Compound	Space group	Theory	Remark	Result
hexagonal InGaO<sub>3</sub>(11-20)/rhombohedral Al<sub>2</sub>O<sub>3</sub>(01-12)	-	ML-r2SCAN+rVV10 with HSE06 band edges	-	valence offset (film less substrate) 0.3 eV
Mn<sub>4</sub>N<sub>5</sub> (001)	I4/m	ML-r2SCAN	-	work function 4.5 eV
1L-ZrNCl/ZrSiTe interface	-	ML-r2SCAN+rVV10 with HSE06 band edges	this method failed a lab check	electron barrier 0.3 eV
MnSbS2Br	C2/m	ML-r2SCAN+rVV10	-	formation energy -0.8 eV/atom
La2NiRhGe4	Amm2	ML-HSE06	-	predicted band gap 0.0 eV
1L-ZrNCl/RhTe<sub>2</sub> interface	-	ML-r2SCAN+rVV10	-	unrelaxed work of separation 0.2 J/m²
inverse perovskite TlCa<sub>3</sub>N	-	ML-r2SCAN	-	plasma frequency 3.5 eV
crystalline W<sub>3</sub>IrN<sub>4</sub> deposited on amorphous Al<sub>2</sub>O<sub>3</sub>	-	ML-r2SCAN	a learned potential made the glass	unrelaxed work of separation 1.3 J/m²